YSc0.5Al0.5O3/PbTiO3 heterojunction, (001) orientation, at the in-plane lattice constant of KNbO3 by an ML model of a dielectric-dependent hybrid with spin–orbit coupling (remark: this method failed a lab check) → conduction-band edge of PbTiO3 above that of YAl0.5Sc0.5O3 -2.99 eV
BaSnO3/Ba0.5Pb0.5HfO3 on PbTiO3(001) by an ML model of a dielectric-dependent hybrid with spin–orbit coupling (remark: this method failed a lab check) → conduction-band edge of Ba0.5Pb0.5HfO3 above that of BaSnO3 1.57 eV
Sr0.5Pb0.5HfO3/Ba0.5Sr0.5TiO3 on PbHf0.25Ti0.75O3(001) by an ML model of a dielectric-dependent hybrid with spin–orbit coupling (remark: this method failed a lab check) → conduction-band edge of Ba0.5Sr0.5TiO3 above that of Sr0.5Pb0.5HfO3 -1.37 eV
K0.5Ag0.5Nb0.75Sb0.25O3/K0.5Ag0.5Ta0.5Sb0.5O3 heterojunction, (001) orientation, at the in-plane lattice constant of KTa0.75Nb0.25O3 by an ML model of a dielectric-dependent hybrid with spin–orbit coupling (remark: this method failed a lab check) → conduction-band edge of K0.5Ag0.5Ta0.5Sb0.5O3 above that of K0.5Ag0.5Nb0.75Sb0.25O3 1.47 eV
PbTi0.25Zr0.75O3/KNbO3 heterojunction, (001) orientation, at the in-plane lattice constant of KTa0.25Nb0.75O3 by an ML model of a dielectric-dependent hybrid with spin–orbit coupling (remark: this method failed a lab check) → conduction-band edge of KNbO3 above that of PbZr0.75Ti0.25O3 -1.11 eV
LaSc0.25Al0.75O3/LaSc0.25Ga0.75O3 heterojunction, (001) orientation, at the in-plane lattice constant of SrTiO3 by an ML model of a dielectric-dependent hybrid with spin–orbit coupling (remark: this method failed a lab check) → conduction-band edge of LaGa0.75Sc0.25O3 above that of LaAl0.75Sc0.25O3 0.41 eV
SrZr0.5Ti0.5O3/Sr0.5Pb0.5Zr0.5Sn0.5O3 on LaScO3(001) by an ML model of a dielectric-dependent hybrid with spin–orbit coupling (remark: this method failed a lab check) → conduction-band edge of Sr0.5Pb0.5Zr0.5Sn0.5O3 above that of SrZr0.5Ti0.5O3 0.56 eV
KTaO3/KNb0.75Ta0.25O3 heterojunction, (001) orientation, at the in-plane lattice constant of SrTiO3 by an ML model of a dielectric-dependent hybrid with spin–orbit coupling (remark: this method failed a lab check) → conduction-band edge of KTa0.25Nb0.75O3 above that of KTaO3 -0.61 eV
PbHfO3/La0.5Bi0.5In0.5Y0.5O3 heterojunction, (001) orientation, at the in-plane lattice constant of PbZr0.25Ti0.75O3 by an ML model of a dielectric-dependent hybrid with spin–orbit coupling (remark: this method failed a lab check) → conduction-band edge of La0.5Bi0.5In0.5Y0.5O3 above that of PbHfO3 0.86 eV
La0.5Bi0.5Al0.75Sc0.25O3/LaGaO3 on SrTiO3(001) by an ML model of a dielectric-dependent hybrid with spin–orbit coupling (remark: this method failed a lab check) → conduction-band edge of LaGaO3 above that of La0.5Bi0.5Al0.75Sc0.25O3 1.14 eV
SrSnO3/SrSn0.75Zr0.25O3 heterojunction, (001) orientation, at the in-plane lattice constant of PbSnO3 by an ML model of a dielectric-dependent hybrid with spin–orbit coupling (remark: this method failed a lab check) → conduction-band edge of SrZr0.25Sn0.75O3 above that of SrSnO3 1.14 eV
NaSbO3/SrZrO3 heterojunction, (001) orientation, at the in-plane lattice constant of BiGa0.75Sc0.25O3 by an ML model of a dielectric-dependent hybrid with spin–orbit coupling (remark: this method failed a lab check) → conduction-band edge of SrZrO3 above that of NaSbO3 2.93 eV
SrGeO3/KNbO3 heterojunction, (001) orientation, at the in-plane lattice constant of K0.5Ag0.5NbO3 by an ML model of a dielectric-dependent hybrid with spin–orbit coupling (remark: this method failed a lab check) → conduction-band edge of KNbO3 above that of SrGeO3 0.61 eV
Pb0.5Ba0.5TiO3/BaSnO3 heterojunction, (001) orientation, at the in-plane lattice constant of SrSnO3 by an ML model of a dielectric-dependent hybrid with spin–orbit coupling (remark: this method failed a lab check) → conduction-band edge of BaSnO3 above that of Ba0.5Pb0.5TiO3 -0.44 eV
PbSnO3/LaAl0.25Ga0.75O3 on La0.5Bi0.5Al0.5Sc0.5O3(001) by an ML model of a dielectric-dependent hybrid with spin–orbit coupling (remark: this method failed a lab check) → conduction-band edge of LaAl0.25Ga0.75O3 above that of PbSnO3 1.96 eV
β-Al0.5In0.25Ga1.25O3/β-In0.25Al0.75GaO3 heterojunction, (−201) orientation, at the in-plane lattice constant of β-Al0.25Ga1.75O3 by an ML model of a dielectric-dependent hybrid with spin–orbit coupling (remark: this method failed a lab check) → conduction-band edge of β-Al0.75In0.25GaO3 above that of β-Al0.5In0.25Ga1.25O3 0.26 eV
β-AlGaO3/β-AlGa0.5In0.5O3 heterojunction, (001) orientation, at the in-plane lattice constant of β-Ga2O3 by an ML model of a dielectric-dependent hybrid with spin–orbit coupling (remark: this method failed a lab check) → conduction-band edge of β-AlIn0.5Ga0.5O3 above that of β-AlGaO3 -0.75 eV
β-InGaO3/β-Ga2O3 heterojunction, (010) orientation, at the in-plane lattice constant of β-AlIn0.25Ga0.75O3 by an ML model of a dielectric-dependent hybrid with spin–orbit coupling (remark: this method failed a lab check) → conduction-band edge of β-Ga2O3 above that of β-InGaO3 0.83 eV
Sr0.5Ba0.5HfO3/La0.5Y0.5Sc0.75In0.25O3 heterojunction, (001) orientation, at the in-plane lattice constant of SrTiO3 by an ML model of a dielectric-dependent hybrid with spin–orbit coupling (remark: this method failed a lab check) → conduction-band edge of La0.5Y0.5Sc0.75In0.25O3 above that of Ba0.5Sr0.5HfO3 1.07 eV
BiScO3/KNbO3 heterojunction, (001) orientation, at the in-plane lattice constant of Sr0.5Pb0.5HfO3 by an ML model of a dielectric-dependent hybrid with spin–orbit coupling (remark: this method failed a lab check) → conduction-band edge of KNbO3 above that of BiScO3 -1.06 eV
β-Al0.25Ga1.75O3/β-Ga2O3 on β-Al0.5In0.25Ga1.25O3(001) by an ML model of a dielectric-dependent hybrid with spin–orbit coupling (remark: this method failed a lab check) → conduction-band edge of β-Ga2O3 above that of β-Al0.25Ga1.75O3 -0.18 eV
β-Ga1.25Al0.75O3/β-AlGaO3 heterojunction, (−201) orientation, at the in-plane lattice constant of β-AlIn0.5Ga0.5O3 by an ML model of a dielectric-dependent hybrid with spin–orbit coupling (remark: this method failed a lab check) → conduction-band edge of β-AlGaO3 above that of β-Al0.75Ga1.25O3 0.25 eV
β-Ga1.25Al0.75O3/β-AlGaO3 heterojunction, (010) orientation, at the in-plane lattice constant of β-Ga2O3 by an ML model of a dielectric-dependent hybrid with spin–orbit coupling (remark: this method failed a lab check) → conduction-band edge of β-AlGaO3 above that of β-Al0.75Ga1.25O3 0.31 eV
Ba0.5Ca0.5Zr0.75Ge0.25O3/BiLuO3 heterojunction, (001) orientation, at the in-plane lattice constant of BaTiO3 by an ML model of a dielectric-dependent hybrid with spin–orbit coupling (remark: this method failed a lab check) → conduction-band edge of BiLuO3 above that of Ba0.5Ca0.5Zr0.75Ge0.25O3 -0.63 eV
β-Ga1.5Al0.5O3/β-Al1.25In0.25Ga0.5O3 heterojunction, (010) orientation, at the in-plane lattice constant of β-Al0.5In0.25Ga1.25O3 by an ML model of a dielectric-dependent hybrid with spin–orbit coupling (remark: this method failed a lab check) → conduction-band edge of β-Al1.25In0.25Ga0.5O3 above that of β-Al0.5Ga1.5O3 0.27 eV
PbSn0.75Zr0.25O3/PbHfO3 heterojunction, (001) orientation, at the in-plane lattice constant of LaScO3 by an ML model of a dielectric-dependent hybrid with spin–orbit coupling (remark: this method failed a lab check) → conduction-band edge of PbHfO3 above that of PbZr0.25Sn0.75O3 0.22 eV
PbTi0.25Zr0.75O3/PbTiO3 heterojunction, (001) orientation, at the in-plane lattice constant of Sr0.5Ca0.5Hf0.25Sn0.75O3 by an ML model of a dielectric-dependent hybrid with spin–orbit coupling (remark: this method failed a lab check) → conduction-band edge of PbTiO3 above that of PbZr0.75Ti0.25O3 -0.57 eV
β-Ga0.75Al1.25O3/β-In0.5Al1.5O3 heterojunction, (010) orientation, at the in-plane lattice constant of β-Al0.75In0.5Ga0.75O3 by an ML model of a dielectric-dependent hybrid with spin–orbit coupling (remark: this method failed a lab check) → conduction-band edge of β-Al1.5In0.5O3 above that of β-Al1.25Ga0.75O3 -0.39 eV
KSbO3/Y0.5Bi0.5Al0.25Sc0.75O3 heterojunction, (001) orientation, at the in-plane lattice constant of KTa0.75Nb0.25O3 by an ML model of a dielectric-dependent hybrid with spin–orbit coupling (remark: this method failed a lab check) → conduction-band edge of Y0.5Bi0.5Al0.25Sc0.75O3 above that of KSbO3 3.76 eV
β-Al0.5In0.25Ga1.25O3/β-Ga0.75Al1.25O3 heterojunction, (−201) orientation, at the in-plane lattice constant of β-Al0.25Ga1.75O3 by an ML model of a dielectric-dependent hybrid with spin–orbit coupling (remark: this method failed a lab check) → conduction-band edge of β-Al1.25Ga0.75O3 above that of β-Al0.5In0.25Ga1.25O3 0.78 eV
β-Al1.25In0.25Ga0.5O3/β-Ga1.5Al0.5O3 heterojunction, (010) orientation, at the in-plane lattice constant of β-Al0.25Ga1.75O3 by an ML model of a dielectric-dependent hybrid with spin–orbit coupling (remark: this method failed a lab check) → conduction-band edge of β-Al0.5Ga1.5O3 above that of β-Al1.25In0.25Ga0.5O3 -0.25 eV
KSb0.5Ta0.5O3/NaSbO3 heterojunction, (001) orientation, at the in-plane lattice constant of SrTiO3 by an ML model of a dielectric-dependent hybrid with spin–orbit coupling (remark: this method failed a lab check) → conduction-band edge of NaSbO3 above that of KTa0.5Sb0.5O3 -2.34 eV